Mo₂Na₅F₁₃ [#12] was studied in ML-DFT-HSE06, where its predicted energy gap equals 2.7 eV.